Machine-learning estimates, not calculations

## P63/mmc Mg(10-10) on Pm-3m TbHg(111)
ML-predicted r2SCAN+rVV10 results
interface separation energy: 1.7 J/m²

## Hf3Si2 (110) (P4/mbm) on top of TiAl3 (001) (I4/mmm)
ML-predicted r2SCAN+rVV10 results
interface separation energy: 3.72 J/m²